ML-r2SCAN meta-GGA predicts that La2PdSi3 (Pmm2) has a visible transmittance T_vis at a film thickness of 10 nm of 27.5 %.
ML-r2SCAN meta-GGA predicts that hexagonal AuRhAg₂Ni₂Zn₃ (#194) has a visible transmittance T_vis at a film thickness of 10 nm of 26.2 %.